Source of all values: a machine-learned model estimating the named method's output, not calculations or measurements. Some random noise has been added.

Modelling an interstitial Cr atom in the interfacial region of indium (body-centred tetragonal)/germanium(110) (remark: an idealized interface) with surrogate r2SCAN, one finds that the bulk-to-interface segregation energy is -2.35 eV.
The surrogate r2SCAN value of the best-site segregation energy for one F atom in an interstitial position at the silicon(110) face beneath a layer of europium disilicide (remark: an idealized interface) is about -3.4 eV.
Modelling Zn on the Ge sublattice at the interface of germanium(111) with an overlayer of tantalum disilicide (remark: an idealized interface) with surrogate r2SCAN, one finds that the dopant segregation energy is -0.4 eV.
Checked the surrogate r2SCAN interfacial segregation energy for Se on the Si sublattice at the interface that silicon(111) forms with lanthanum monoselenide (remark: an idealized interface) and got -2.7 eV.
What does surrogate r2SCAN give for the minimum segregation energy (interface minus semiconductor interior, at the most favourable site) of the N interstitial at the junction of pentatitanium trisilicide and germanium(110) (remark: an idealized interface)? -3.16 eV.
With the surrogate r2SCAN functional, the dopant segregation energy for Te on the Si sublattice placed at the TaRh3-on-silicon(110) interface (remark: an idealized interface) works out to -2.3 eV.
Within the surrogate r2SCAN approximation, the segregation energy per atom (most stable interface position minus a position inside the semiconductor) for In at a site normally held by Si located at the silicon(001)/yttrium boundary (remark: an idealized interface) takes the value -1.7 eV.
